Properties predicted by machine learning for real and hypothetical materials (not calculations).

crystal & symmetry & case & functional & result \\
\hline
RuPd2Cu2 & C2/m & - & ML-DFT (r2SCAN) & stiffness matrix element C33 279 GPa \\
CaTa₃Si₅Bi₅ & C2/m & - & ML-r2SCAN+rVV10 & spectral position of the reflectivity minimum 568 nm \\
SrRh2As2 & I4/mmm & neutral As vacancy, As-rich & ML-DFT (r2SCAN) & ΔM_net 0.00 Bohr magnetons \\
Hg₃Se₂Br₂ & I2₁3 & - & ML-r2SCAN+rVV10 and r2SCAN & longitudinal g_max 92 mV m/N \\